Values estimated by a neural network for known or invented materials:

compound; symmetry; theory; largest longitudinal e [C/m²]
Na2Al2SiS6; Cc; ML-r²SCAN and HSE06; 0.32
NeNa3Zn3Sn3As3P2; P212121; ML-r²SCAN+rVV10 and r²SCAN; 0.10
KBe4SbO7; P63mc; ML-r²SCAN; 0.15
Sc6MnCu3Pd2O13; P21; ML-r²SCAN+U and HSE06; 0.22
Cu2NiSnS4; I-42m; ML-r²SCAN and PBEsol+U; 0.14
Ag2BeSiS4; Pmn21; ML-r²SCAN; 0.27
Y9Cu4BiSO16; Pmm2; ML-r²SCAN; 0.60
Li3GaSe3; Pna21; ML-r²SCAN; 0.18
RbSr(BCl4)3; Pna21; ML-r²SCAN; 0.10
KH4B5C2O8; Pma2; ML-r²SCAN; 0.23
CdSi2Ag2Se4S2; Pmn21; ML-r²SCAN; 0.22
Zn2InAlS5; Ima2; ML-r²SCAN; 0.27